Throughout this document, values are a machine-learned model's estimates of what the named functional would produce, not calculations or measurements. Some random noise has been added.

ML-predicted HSE binding energy Eb (energy cost of separating the pair) for neutral defects for Co on Si's site next to interstitial Li in ZrSiO4 (I41/amd): 5.1 eV.
ML-predicted HSE predicts the pairwise binding energy for a single S atom replacing Se next to an added Sc atom on top of the layer in ML MoSe2 (remark: all defects neutral) to be 0.7 eV.
Within the ML-predicted HSE approximation, the binding energy E_b for neutral pair from neutral constituents (> 0 is attractive) for a Ba_Al-O_i pair in AlAs takes the value 1.3 eV.
Next is an indium monovacancy adjacent to strontium at the indium position in CuAu-I ordered As2GaIn (an ordered alloy), where ML-predicted HSE puts the binding energy (positive if they attract) (between neutral defects) at 0.95 eV.
The binding energy (positive if they attract) (between neutral defects) obtained with ML-predicted HSE for Bi on Si's site next to interstitial B in beta-Si3N4 (P63/m) is 4.9 eV.
The table lists the ML-predicted HSE binding energy E_b (neutral defects, energy released on pairing) for a complex of a C atom occupying an O lattice site and Cu in an interstitial position in alpha-quartz silica (P3_221, #154) as 4.89 eV.
Using ML-predicted HSE, we find that the Eb (positive = bound) for neutral pair from neutral constituents for the (Mg_Ca–Ru_Ca) defect complex in CaF2 (Fm-3m) is 0.85 eV.
ML-predicted HSE predicts the binding energy (neutral defects, isolated defects minus complex) for Cu at an interstitial site next to Ni at an interstitial site in cubic In2O3 to be 0.12 eV.
We report the ML-predicted HSE binding energy of the complex (isolated defects minus complex) for neutral pair from neutral constituents for the Ag–Bi complex (Ag_La–Bi_La) in hexagonal lanthanum oxide as 3.7 eV.
The association energy for neutral pair from neutral constituents (positive = bound) obtained with ML-predicted HSE for a Sb–vacancy defect pair (Sb_Si–V_Si) in alpha-quartz SiO2 is 6.3 eV.
Property: E_bind (neutral pair from neutral constituents, positive means attraction); system: Sc on Zn's site next to interstitial Sc in InGaZnO4 (P2/m, an ordered alloy); ML-predicted HSE value: -0.9 eV.
In ML-predicted HSE, the association energy (neutral defects, isolated defects minus complex) associated with the Nb-F pair (Nb_{Ca}–F_{i}) in fluorite calcium difluoride is about 7.7 eV.
What does ML-predicted HSE give for the binding energy (positive if they attract) (between neutral defects) of the phosphorus–arsenic complex (P_In–As_O) in bixbyite In₂O₃? 1.69 eV.
For reference, the ML-predicted HSE association energy for neutral pair from neutral constituents (energy cost of separating the pair) for interstitial F adjacent to a Cl-for-F substitution (F$_{i}$–Cl$_{F}$) in cubic CaF$_{2}$ is 0.07 eV.
For the E_bind for neutral pair from neutral constituents (positive means attraction) for the Ta–N complex (Ta_B–N_i) in c-BN, the ML-predicted HSE value is about 3.65 eV.
Note on interstitial N next to interstitial Sc in rutile SnO2 (P42/mnm): binding energy (positive if they attract) (between neutral defects) with ML-predicted HSE is about 3.4 eV.
Here the pairing energy for neutral pair from neutral constituents (positive = bound) for a defect pair of an Au dopant on a Si site and an O dopant on a C site in zinc-blende silicon carbide is given by ML-predicted HSE as about 3.60 eV.
Estimated E_bind (neutral defects, energy released on pairing) for a Co–S defect pair (Co_Zn–S_i) in zinc-blende ZnTe (ML-predicted HSE): 2.5 eV.
